Output of a DFT surrogate for known or invented materials:

With ML-r²SCAN on a learned potential's paths, we obtain for V_Ta migration in TaIrSn (space group P42/mmc) (path: the easiest) a diffusion barrier of 2.59 eV.

Calculations on migration of the Te interstitial in MgBe7Te8 (space group F-43m) (path: the easiest) with ML-HSE06 on a learned potential's paths yield a diffusion barrier of 0.21 eV.